Task: estimate the ML-r2SCAN with HSE06's shift result for As22Bi34Te44 glass (remark: a learned potential made the glass; this method failed a lab check).
Answer: predicted Tauc gap energy E_T 0.78 eV

Task: estimate the ML-r2SCAN+rVV10 result for ML SnSe2/ZrN(100).
Answer: unrelaxed work of separation W_sep 2.42 J/m2

Task: estimate the ML-r2SCAN+rVV10 result for the Ru(0001)–CoSi(001) interface (remark: this method failed a lab check).
Answer: work of separation 4.39 J/m2

Q: What does ML-r2SCAN+U give for a neutral missing aluminum atom (v_Al) in LaCo2AlO5 in #194 (μ_Al at the Al-rich limit)?
A: The defect formation enthalpy ΔH_f is 8.77 eV.

Task: estimate the ML-r²SCAN result for Co2Cu3Hg3S6O22 in Amm2.
Answer: effective hole mass 6.1 m_0

Task: estimate the ML-r²SCAN result for the (001) facet of Sc5Cu2Ga5 in #12.
Answer: surface energy σ 1.40 J/m2

Task: estimate the ML-r2SCAN+rVV10 with HSE06 band edges result for ML antimonene/NbN(100) (remark: this method failed a lab check).
Answer: Schottky barrier height for electrons 0.53 eV

Task: estimate the ML-r²SCAN result for Ca5Zr3F22 in #18.
Answer: predicted bandgap 6.42 eV

Q: What does ML-r2SCAN with HSE06 band edges give for tin substituting for indium (Sn_In) in Cu2InGaTe4 in #82 (remark: further charges may be stable)?
A: The E(0/-1) - E_VBM is 1.01 eV.

Task: estimate the ML-r²SCAN result for CrB-type TaB (remark: without LO-TO splitting).
Answer: highest-frequency Γ mode without LO–TO splitting 667 cm^-1

Task: estimate the ML-r²SCAN result for the (10-11) facet of NaSbTe2 in #166.
Answer: VBM depth below vacuum 4.50 eV

Q: What does ML-r2SCAN+rVV10 give for I4/mcm CuAl2(110) on Cmcm ZrTe5(010) (remark: this method failed a lab check)?
A: The work of separation is 0.53 J/m2.

Task: estimate the ML-r2SCAN with HSE06 band edges result for interstitial N in Zn2BPN4 in I-4 (remark: further charges may be stable).
Answer: E(0/-1) - E_VBM 2.83 eV

Task: estimate the ML-r2SCAN with HSE06 band edges result for HfNi2Si2 in contact with BeTe(001) (remark: this method failed a lab check).
Answer: Schottky barrier height for electrons 2.06 eV

Task: estimate the ML model of a dielectric-dependent hybrid with spin–orbit coupling result for the LaGaxIn1−xO3 (x = 0.75)/LaScO3 heterojunction, coherently strained to (001)-oriented LaAl0.75Sc0.25O3 (remark: this method failed a lab check).
Answer: barrier height for holes going from LaGa0.75In0.25O3 to LaScO3 -0.13 eV

Task: estimate the ML-HSE06 result for Cr4SnSe8 in #216.
Answer: predicted bandgap 0.15 eV

Q: What does ML-r²SCAN give for the (130) facet of ScRh2Sn in #63?
A: The work function is 4.10 eV.

Q: What does ML-r2SCAN+rVV10 give for Fd-3m Si(111) covered by Pm-3m Ca3PN(110) (remark: this method failed a lab check)?
A: The work of separation is 1.65 J/m2.

Q: What does ML-r²SCAN give for Sr5YIn6 in Immm?
A: The Drude plasma frequency is 3.98 eV.

Q: What does ML-r²SCAN give for LaCoSb in #62 (remark: without LO-TO splitting)?
A: The highest-frequency Γ mode without LO–TO splitting is 199 cm^-1.

Task: estimate the ML-r2SCAN+rVV10 with HSE06 band edges result for Zn on S's site in Zn26GeS27 in F-43m (remark: further charges may be stable).
Answer: E(+1/0) - E_VBM 1.14 eV

Task: estimate the ML-r2SCAN+rVV10 with HSE06 band edges result for ML GeSe/Sn(101) (remark: this method failed a lab check).
Answer: Schottky barrier height for electrons 0.93 eV

Task: estimate the ML-r2SCAN+rVV10 result for I4/mcm Mo5Ge3(100) covered by Pm-3m ErMg(111) (remark: this method failed a lab check).
Answer: work of separation 3.18 J/m2

Task: estimate the ML-r²SCAN result for an AlBa electrode on a-Al2O3, with 2 interfacial O atoms per nm² (remark: a learned potential made the glass; this method failed a lab check).
Answer: Φ_m,eff 3.18 eV

Task: estimate the ML-r2SCAN+rVV10 result for As4Sb43Se10Te43 glass (remark: a learned potential made the glass).
Answer: energy of formation from the elements 0.00 eV/atom

Task: estimate the ML-r2SCAN+rVV10 with HSE06 band edges result for selenium substituting for phosphorus (Se_P) in Sr5P8 in #12 (at the allowed chemical potentials that minimize its formation energy) (remark: further charges may be stable).
Answer: formation energy with the Fermi level at midgap 1.04 eV

Q: What does ML-r2SCAN with HSE06 band edges give for a scandium antisite on the manganese site (Sc_Mn) in MnSc2O4 in #63 (at the allowed chemical potentials that minimize its formation energy) (remark: further charges may be stable)?
A: The formation energy with the Fermi level at midgap is 0.27 eV.

Q: What does ML-r²SCAN give for amorphous Al38Y32Ta30 oxide (remark: a learned potential made the glass)?
A: The form. energy is -3.29 eV/atom.

Q: What does ML-r2SCAN+rVV10 give for In0.69Zn0.21Sn0.1O1.445 glass (remark: a learned potential made the glass)?
A: The ρ is 6.67 g/cm³.

Q: What does ML-r2SCAN with HSE06's shift give for amorphous Hf63Al37 oxynitride with 49% N (remark: a learned potential made the glass; this method failed a lab check)?
A: The predicted Tauc gap energy E_T is 3.53 eV.

Q: What does ML-r²SCAN give for the Ni(Sc) alloy at 500 K?
A: The ΔG_seg (bulk → GB) is -0.96 eV.

Task: estimate the ML-r2SCAN+rVV10 result for CsCuBr3 in #194.
Answer: E_f -1.11 eV/atom